Surrogate-model predictions

crystal, functional, remark, interfacial work of separation [J m⁻²]
TaGe2(0001) [P6_222]/NdB6(111) [Pm-3m], ML-estimated r²SCAN+rVV10, -, 2.2
Sr2PdO3(001) [Immm]/MoO3(100) [Pnma], ML-estimated r²SCAN+rVV10, -, 0.9
PdTe(0001) [P6_3/mmc]/RbLaSe2(11-20) [R-3m], ML-estimated r²SCAN+rVV10, this method failed a lab check: work of separation, 0.8
ScS(100) [Fm-3m]/LuPd(100) [Pm-3m], ML-estimated r²SCAN+rVV10, -, 1.6